These calculated values have been blurred a little, so none is exact

Compound; Symmetry; System; Method; Remark; Result
ordered crystalline IGZO; P2/m, #10; interstitial manganese (Mnᵢ) diffusion, 3+ charge state, unpaired electrons: 4; approximate DFT-r2SCAN; In r2SCAN a form with the displaced host atom further from the guest, or the host further rearranged, lies up to 0.1 eV below the lowest compact form; migration barrier along [0 1 0] 1.28 eV
zinc-blende boron arsenide; F4̄3m, #216; interstitial zinc (Znᵢ) diffusion, neutral charge state; approximate DFT-r2SCAN; In r2SCAN a form with the displaced host atom further from the guest, or the host further rearranged, lies up to 0.3 eV below the lowest compact form; migration barrier for 3D percolation 0.92 eV
tetragonal tin monoxide; P4/nmm, #129; interstitial magnesium (Mgᵢ) diffusion, 2+ charge state; approximate DFT-HSE06; r2SCAN's barrier changed by +0.50 eV from the smaller supercell to the larger, so it may not be converged in the cell's size; migration barrier for 3D percolation 0.99 eV
monoclinic zirconia; P2₁/c, #14; interstitial calcium (Caᵢ) diffusion, 2+ charge state; approximate DFT-r2SCAN; -; 2D migration barrier in the (1̄ 0 2) plane 2.07 eV
bixbyite scandium oxide; Ia3̄, #206; interstitial iron (Feᵢ) diffusion, 1+ charge state, unpaired electrons: 3; approximate DFT-r2SCAN; -; migration barrier for 3D percolation 1.08 eV
WC-type tantalum nitride; P6̄m2, #187; diffusion of tantalum-site zirconium via tantalum vacancies; approximate DFT-r2SCAN; -; migration barrier for 3D percolation 3.72 eV
rutile germanium dioxide; P4₂/mnm, #136; interstitial tungsten (Wᵢ) diffusion, 6+ charge state; approximate DFT-HSE06; "r2SCAN's barrier changed by -0.87 eV from the smaller supercell to the larger, so it may not be converged in the cell's size; In r2SCAN a form with the displaced host atom further from the guest, or the host further rearranged, lies up to 0.9 eV below the lowest compact form"; migration barrier along [0 0 1] 1.59 eV
zircon-type hafnium silicate; I4₁/amd, #141; interstitial ruthenium (Ruᵢ) diffusion, 1+ charge state, unpaired electrons: 1; approximate DFT-HSE06; "If the spin changes on the way, to 3 unpaired electrons, the barrier in r2SCAN could be as low as 1.05 eV; If the spin changes on the way, to 3 unpaired electrons, the barrier in HSE06 could be as low as 1.08 eV"; migration barrier along [0 0 1] 1.12 eV
ordered zinc-blende Si₀.₅Ge₀.₅; F4̄3m, #216; interstitial zinc (Znᵢ) diffusion, 2+ charge state; approximate DFT-r2SCAN; -; migration barrier for 3D percolation 0.02 eV
zinc-blende ZnTe; F4̄3m, #216; interstitial vanadium diffusion, 2+ charge state, unpaired electrons: 3; approximate DFT-HSE06; The search reached its limit of time before it had tried every likely hop, so a lower path is likelier than usual; migration barrier for 3D percolation 1.4 eV
3C-silicon carbide; F4̄3m, #216; interstitial tin (Snᵢ) diffusion, 4+ charge state; approximate DFT-r2SCAN; -; migration barrier for 3D percolation 4.83 eV
monoclinic hafnium oxide; P2₁/c, #14; diffusion of oxygen-site nitrogen via oxygen vacancies, 1- charge state; approximate DFT-HSE06; -; migration barrier along [0 1 0] 3.01 eV
wurtzite beryllium oxide; P6₃mc, #186; diffusion of beryllium-site sodium via beryllium vacancies, 3- charge state; approximate DFT-HSE06; The guest and the vacancy have formal charges of one sign, so they may repel, and be kept together only by the definition; 2D migration barrier in the (0 0 1) plane 1.28 eV
zircon-type ZrSiO₄; I4₁/amd, #141; interstitial palladium (Pdᵢ) diffusion, neutral charge state; approximate DFT-r2SCAN; -; migration barrier along [0 0 1] 0.01 eV
hexagonal boron nitride; P6₃/mmc, #194; interstitial silver (Agᵢ) diffusion, neutral charge state, unpaired electrons: 1; approximate DFT-r2SCAN; -; 2D migration barrier in the (0 0 1) plane 0.1 eV
bcc tungsten; Im3̄m, #229; interstitial boron (Bᵢ) diffusion; approximate DFT-r2SCAN; -; migration barrier for 3D percolation 1.71 eV
bixbyite yttrium oxide; Ia3̄, #206; diffusion of oxygen-site carbon via oxygen vacancies, neutral charge state; approximate DFT-r2SCAN; -; migration barrier for 3D percolation 2.63 eV